This document contains no calculations or measurements, only machine-learned estimates of what each named method would give. Some random noise has been added.

Question: For Al on the Ge sublattice at the plane of contact between Sr5Ge3 (relaxed from COD 8101451) and Ge(110) (remark: an idealized interface), what is the segregation energy per atom (most stable interface position minus a position inside the semiconductor) in surrogate r2SCAN? Answer: -0.7 eV.
The surrogate HSE06 functional places the defect binding energy (pair and separate parts all uncharged, positive means bound) for the O vacancy directly beside the Sr_Ti substitutional defect in TiO2 (I41/amd) at 5.0 eV.
Estimated defect-defect binding energy for one Mn atom in place of a host Si atom with one Sn atom in place of a host Si atom as its nearest neighbour in hafnon, HfSiO4 (remark: all defects neutral) (surrogate HSE06): 0.99 eV.
Result for Li substituting for Si and a single S atom replacing Si side by side in SiGe, ordered as zinc blende (the real alloy is random), surrogate HSE06 level, neutral-pair binding energy: 1.88 eV.
Surrogate r2SCAN+rVV10 film-substrate work of separation (including relaxation, with the impurity remaining on the surface where it is more stable) for W(110) on HfN(110) (rock salt structure) with 2.3e14 C atoms per square centimetre where the two meet (remark: this method has passed no lab check, and failed one on pairs that react): 4.1 J/m².
Within surrogate HSE06, the binding energy (cost of moving the two defects far apart, all species neutral) for the 1NN complex of one Cl atom in an interstitial position with one Zn atom in an interstitial position in α-Al2O3 comes to 5.8 eV.
When an interface holding Ti impurities at 6.9e14 cm⁻² between TiAl(101) and AlF3(01-12) (rhombohedral trifluoride structure) (remark: this method failed a lab check: a work of adhesion's change between two substrates) is treated with surrogate r2SCAN+rVV10, the relaxed work of separation (cost per unit area of detaching the film, with the impurity on the more favourable face) is about 1.3 J/m2.
The surrogate HSE06 cumulative binding energy for a monovacancy with two In and two Ga substituted in its first shell in germanium (remark: all defects neutral) is 3.6 eV.
Result for interstitial Ru next to Na occupying one Ge site in SiGe, ordered as zinc blende (the real alloy is random), surrogate HSE06 level, neutral complex binding energy: 3.2 eV.
Method: surrogate HSE06; property: neutral-state binding energy; structure: the first-neighbour pair formed by an extra Cu atom between lattice sites and substitutional Te on the Si site in silicon; value: 0.3 eV.
